Surrogate-model predictions for known or invented materials.

ML-DFT-HSE06 predicts that BeSnAsP in Cc has an estimated smallest same-k valence-to-conduction gap with SOC of 1.52 eV.
ML-DFT-HSE06 predicts that SmSbO₄ in P2₁/c (remark: 4f levels left out) has an estimated smallest same-k valence-to-conduction gap with SOC of 4.55 eV.
ML-DFT-HSE06 predicts that MgTl₂SnTeO₈ in R3 has an estimated smallest same-k valence-to-conduction gap with SOC of 2.87 eV.
ML-DFT-HSE06 gives Sn₄GeS₅ in I4 an estimated smallest same-k valence-to-conduction gap with SOC of 0.55 eV.
ML-DFT-r2SCAN predicts that FeAsO₃ in C2/m has an estimated smallest same-k valence-to-conduction gap with SOC of 1.82 eV.
ML-DFT-HSE06 predicts that KTlIn2Se4 in I422 has an estimated smallest same-k valence-to-conduction gap with SOC of 2.30 eV.
ML-r²SCAN+rVV10 predicts that FrSeO₂Cl in P2₁/m has an estimated smallest same-k valence-to-conduction gap with SOC of 2.38 eV.
ML-DFT-r2SCAN predicts that Ca₂WTaO₆ in C2/m has an estimated smallest same-k valence-to-conduction gap with SOC of 1.26 eV.
ML-DFT-HSE06 gives CdInAlTe₂Se₂ in C2 an estimated smallest same-k valence-to-conduction gap with SOC of 1.83 eV.
ML-r²SCAN+rVV10 gives CsRhHg₂Br₈ in P1̄ an estimated smallest same-k valence-to-conduction gap with SOC of 1.55 eV.
ML-DFT-r2SCAN predicts that Ba₁₂TiO₈(O₂)₆ in P4/nmm has an estimated smallest same-k valence-to-conduction gap with SOC of 1.93 eV.
ML-DFT-HSE06 gives Ag₅PtRhWO₉ in P1̄ an estimated smallest same-k valence-to-conduction gap with SOC of 1.96 eV.